# Neural-network predictions for possibly hypothetical materials (not calculations)

Compound & Functional & Free energy of solute segregation to grain boundaries [eV] \\
\hline
Mo impurity in Ni at T = 600 K & ML-r2SCAN & -0.28 \\
Au in Ni at 750 K & ML-r2SCAN & -0.60 \\